Predictions of a model fitted to DFT for real and hypothetical materials (not simulated directly):

compound & method & remark & result \\
\hline
amorphous 90.7SiO$_{2}$-9.3Ta$_{2}$O$_{5}$ (mol%) & ML-r2SCAN & a learned potential made the glass & predicted bandgap with tail states 4.4 eV \\
amorphous Al46Ta25La19Si10 oxide & ML-r2SCAN & a learned potential made the glass & predicted bandgap with tail states 4.1 eV \\
amorphous Ge40Sb8Se52 & ML-HSE06 & a learned potential made the glass & predicted bandgap energy with band tails omitted 1.8 eV \\
amorphous Ge$_{19}$As$_{5}$Se$_{76}$ & ML-r2SCAN+D3 & a learned potential made the glass & predicted bandgap energy with band tails omitted 1.8 eV \\
amorphous As21Ga11Si10S25Se33 & ML-HSE06 & a learned potential made the glass & predicted bandgap energy with band tails omitted 2.4 eV \\
amorphous As$_{19}$Te$_{63}$Se$_{18}$ & ML-HSE06 & a learned potential made the glass & predicted bandgap energy with band tails omitted 1.3 eV \\
amorphous Ge10As19Se47Te24 & ML-r2SCAN+D3 & a learned potential made the glass & predicted bandgap energy with band tails omitted 1.4 eV \\
amorphous 49.7SrO-21.2Al$_{2}$O$_{3}$-29.1SiO$_{2}$ (mol%) & ML-r2SCAN & a learned potential made the glass & predicted bandgap with tail states 4.0 eV \\